Estimates from a network trained on simulations (not simulated directly).

formula	space group	method	hole effective mass [mₑ]
C$_6$H$_{14}$Mo$_2$N$_2$O$_8$S$_4$Zn	#4	ML-r²SCAN+rVV10	10.3
C$_{14}$H$_{20}$ClCeN$_2$Te	#6	ML-r²SCAN+rVV10	29.2
Rh$_2$Se$_2$IBr	#8	ML-r²SCAN+rVV10	1.25
AlWO$_4$	#109	ML-r²SCAN+U	4.6
GaVO$_4$ (gallium vanadate)	#20	ML-r2SCAN	4.5
YGa2BiSe3S3	Imma	ML-r²SCAN+rVV10	0.83
Co$_2$Si$_2$Ni$_4$O$_9$	#44	ML-r²SCAN+U	5.5
CrCoSi$_2$CS$_4$O$_6$	#2	ML-r²SCAN+U	5.2
KSr$_4$SiS$_4$	#50	ML-r2SCAN	1.65
TlBa$_2$PuO$_6$	#225	ML-r2SCAN	2.36
KLiBeF4	P63	ML-r2SCAN	12.4
Si$_{11}$H$_{15}$NO	#34	ML-r²SCAN+rVV10	2.83